Machine-learning estimates, not calculations

monoclinic Ga2O3, Ag-Ge pair (AgGa–GeGa) | ML-estimated HSE06 | binding energy of the complex (Ag_{Ga}^{•} + Ge_{Ga}^{•} -> (Ag_{Ga}-Ge_{Ga})^{••}, energy cost of separating the pair): -0.13 eV
tetragonal rutile SnO2, Sb-W pair (SbSn–WSn) | estimated HSE06 | binding energy of the complex (Fermi energy at the valence band edge, energy cost of separating the pair): -0.67 eV
baddeleyite (ZrO2), In-W pair (InZr–WZr) | estimated HSE06 | binding energy of the complex (neutral defects, energy cost of separating the pair): 3.26 eV
α-Al2O3 (R-3c), Br on O's site next to Ge on Al's site | ML-predicted HSE06 | binding energy of the complex (Br_{O}^{•} + Ge_{Al}′ -> (Br_{O}-Ge_{Al})^{×}, energy cost of separating the pair): 1.09 eV
w-AlN, Na-O pair (Na_{i}–O_{i}) | surrogate HSE06 | binding energy of the complex (Na_{i}^{•} + O_{i}^{×} -> (Na_{i}-O_{i})^{•}, energy cost of separating the pair): 0.56 eV
zinc blende InP, Cl-P pair (Cl_{P}–P_{i}) | ML-HSE06 | binding energy of the complex (Cl_{P}^{•} + P_{i}^{×} -> (Cl_{P}-P_{i})^{•}, energy cost of separating the pair): 1.5 eV
HfZrO4 (Pc), Si on Hf's site next to interstitial O, an ordered alloy | surrogate HSE06 | binding energy of the complex (Si_{Hf}′ + O_{i}′′ -> (Si_{Hf}-O_{i})′′′, energy cost of separating the pair): 0.31 eV
zinc blende GaAs, Al-Si pair (AlGa–SiAs) | ML-HSE06 | binding energy of the complex (neutral defects, energy cost of separating the pair): -0.09 eV